Machine-learning estimates, not calculations

| compound | symmetry | case | functional | remark | result |
|---|---|---|---|---|---|
| zinc-blende InP | F-43m | single B atom replacing In adjacent to the Na_In substitutional defect | estimated HSE06 | shallow levels aren't counted | E(0/-1) − E_VBM 0.22 eV |
| HfO2 | Pca21 | single Fe atom replacing Hf in the first coordination shell of Sr on the Hf sublattice | ML-predicted HSE06 | shallow levels aren't counted | transition level above valence band (-1/-2) 1.46 eV |
| α-Al2O3 | - | Mn_Al substitution beside arsenic on the aluminum site | ML-HSE06 | shallow levels aren't counted | (+2/+1) level measured from the valence band maximum 2.48 eV |
| 4H-SiC | - | S-on-C substitution directly beside Cu at a site normally held by Si | ML-predicted HSE06 | shallow levels aren't counted | E(+1/0) − E_VBM 0.44 eV |
| C | Fd-3m | extra, interstitial hydrogen atom next to a Ni_i interstitial | estimated HSE06 | shallow levels aren't counted | transition level for +1/0 relative to the VBM 2.03 eV |
| monoclinic ZrO2 | - | first-neighbour pair formed by the S_O substitutional defect and Mg substituting for Zr | estimated HSE06 | shallow levels aren't counted | ε(+2/0) − E_V 2.15 eV |
| wurtzite AlN | P63mc | Si occupying one Al site directly beside the Fe_Al substitutional defect | ML-estimated HSE06 | shallow levels aren't counted | (+1/0) level measured from the valence band maximum 2.74 eV |
| ZnTe | F-43m | Cu substituting for Zn adjacent to N at an interstitial site | ML-estimated HSE06 | shallow levels aren't counted | ε(0/-1) − E_V 0.62 eV |
| ceria (CeO2) | - | Cd_Ce-Si_Ce complex | ML-HSE06 | shallow levels aren't counted | +1/0 level relative to the VBM 0.77 eV |
| 2H-MoS2 | P63/mmc | Fe on Mo's site next to interstitial Be | estimated HSE06 | shallow levels aren't counted | ε(+2/+1) − E_V 0.9 eV |
| cubic BN | - | nearest-neighbour configuration of Na substituting for B and one C atom in an interstitial position | ML-estimated HSE06 | shallow levels aren't counted | thermodynamic charge transition level (0/-1) from the valence band 2.48 eV |
| β-Ga2O3 | - | Be_Ga-N_i complex | surrogate HSE06 | shallow levels aren't counted | transition level above valence band (+1/0) 2.09 eV |